Machine-learning estimates, not calculations

Immm V3B4(001) on Fd-3m YNi2(111) / ML-predicted r2SCAN+rVV10 / work of separation: 3.62 J/m²
Pm-3m ScAl3(110) on Cmcm VB(010) / ML-predicted r2SCAN+rVV10 / work of separation: 4.22 J/m²
Pbcn Mo2C(111) on P63/mmc Os(0001) / ML-predicted r2SCAN+rVV10 / work of separation: 4.72 J/m²
Rh(111) on YAlO3(010) (orthorhombic perovskite structure) / ML-predicted r2SCAN+rVV10 (remark: this method failed a lab check: a work of adhesion's change between two substrates) / work of separation: 2.26 J/m²